Machine-learning estimates, not calculations

Calculations on zinc-blende AlSb (100)/orthorhombic Ba3P4 (110) with ML-r2SCAN+rVV10 yield a work of separation of 1.2 J/m². With ML-r2SCAN+rVV10, we obtain for orthorhombic K2PtS2 (011)/orthorhombic LiC (011) a work of separation of 0.4 J/m². With ML-r2SCAN+rVV10, we obtain for Imma Zn2SnO4(101) [spinel (111)] on P-3m1 Ge2Sb2Te5(0001) a work of separation of 0.5 J/m². With ML-r2SCAN+rVV10, we obtain for tetragonal TaAs (001)/orthorhombic TiGe2 (111) a work of separation of 3.3 J/m². Calculations on orthorhombic Fe3C (010)/orthorhombic Mo2C (010) with ML-r2SCAN+rVV10 yield a work of separation of 5.2 J/m². With ML-r2SCAN+rVV10, we obtain for cubic DyH2 (111)/tetragonal BaSe3 (100) (remark: this method failed a lab check: work of separation) a work of separation of 1.5 J/m². Calculations on Pm-3m CoAl(110) on P6/mmm MgB2(0001) with ML-r2SCAN+rVV10 yield a work of separation of 4.5 J/m². With ML-r2SCAN+rVV10, we obtain for hexagonal NbSi2 (10-11)/MAX-phase Ti2AlN (0001) a work of separation of 4.6 J/m². With ML-r2SCAN+rVV10, we obtain for P6422 TaSi2(10-11) on F-43m GaN(110) (remark: this method failed a lab check: work of separation) a work of separation of 2.3 J/m². With ML-r2SCAN+rVV10, we obtain for perovskite Ti3AlC (110)/tetragonal MnF2 (100) (remark: this method failed a lab check: work of separation) a work of separation of 2.6 J/m². Calculations on hexagonal Ru (0001)/trigonal SrMg2Sb2 (10-11) with ML-r2SCAN+rVV10 (remark: this method failed a lab check: work of separation) yield a work of separation of 1.8 J/m². With ML-r2SCAN+rVV10, we obtain for fcc Al (110)/tetragonal CuInS2 (110) (remark: this method failed a lab check: work of separation) a work of separation of 1.2 J/m². Calculations on tetragonal CuAl2 (110)/hexagonal Re (0001) with ML-r2SCAN+rVV10 yield a work of separation of 4.5 J/m². Calculations on F-43m AlSb(110) on Pbcn AlTaO4(010) with ML-r2SCAN+rVV10 yield a work of separation of 0.7 J/m². Calculations on cubic YP (100)/cubic MgPd (110) with ML-r2SCAN+rVV10 yield a work of separation of 1.4 J/m². Calculations on cubic AuZn (110)/C15 NdMg2 (100) with ML-r2SCAN+rVV10 yield a work of separation of 2.4 J/m². With ML-r2SCAN+rVV10, we obtain for tetragonal Ta2Ni (110)/palmierite-type Sr3V2O8 (0001) (remark: this method failed a lab check: work of separation) a work of separation of 1.6 J/m². With ML-r2SCAN+rVV10, we obtain for orthorhombic Ir2Si (001)/B2 HoMg (100) a work of separation of 4.1 J/m². With ML-r2SCAN+rVV10, we obtain for hexagonal Ti (10-10)/orthorhombic GaO2H (100) (remark: this method failed a lab check: work of separation) a work of separation of 4.8 J/m². Calculations on bcc Cs (100)/cubic PbS (100) with ML-r2SCAN+rVV10 (remark: this method failed a lab check: work of separation) yield a work of separation of 0.4 J/m². With ML-r2SCAN+rVV10, we obtain for Pbcn Mo2C(010) on I4/mcm Hf2Ge(112) a work of separation of 5 J/m². Calculations on Ni (111) on top of MoSi2 (110) with ML-r2SCAN+rVV10 (remark: this method has passed no lab check, and failed one on pairs that react) yield a work of separation of 4.4 J/m². Calculations on hexagonal FeSn (20-21)/rhombohedral Sr3P2O8 (01-15) with ML-r2SCAN+rVV10 (remark: this method failed a lab check: work of separation) yield a work of separation of 0.8 J/m². With ML-r2SCAN+rVV10, we obtain for cubic ZrC (100)/rock-salt KF (100) (remark: this method failed a lab check: work of separation) a work of separation of 0.4 J/m². With ML-r2SCAN+rVV10, we obtain for Co(0001) on SrO(001) (rock salt structure) (remark: this method failed a lab check: a work of adhesion's change between two substrates) a work of separation of 1 J/m². With ML-r2SCAN+rVV10, we obtain for tetragonal MgF2 (101)/orthorhombic BaGeO3 (001) a work of separation of 1 J/m². With ML-r2SCAN+rVV10, we obtain for cubic MgPd (111)/tetragonal GeO2 (100) (remark: this method failed a lab check: work of separation) a work of separation of 1.5 J/m². Calculations on Ca (111) on top of BeO (11−20) with ML-r2SCAN+rVV10 (remark: this method failed a lab check: a work of adhesion's change between two substrates) yield a work of separation of 0.6 J/m². Calculations on orthorhombic TiSi (001)/cubic Ca3SnO (100) with ML-r2SCAN+rVV10 (remark: this method failed a lab check: work of separation) yield a work of separation of 1.3 J/m². With ML-r2SCAN+rVV10, we obtain for tetragonal FePt (100)/4H-CdBr2 (0001) [4H polytype] (remark: this method failed a lab check: work of separation) a work of separation of 0.5 J/m². Calculations on bcc K (111)/trigonal CaMg2As2 (0001) with ML-r2SCAN+rVV10 (remark: this method failed a lab check: work of separation) yield a work of separation of 0.4 J/m². Calculations on tetragonal BaNb7O9 (001)/trigonal BaZnO2 (01-12) with ML-r2SCAN+rVV10 (remark: this method failed a lab check: work of separation) yield a work of separation of 1.5 J/m².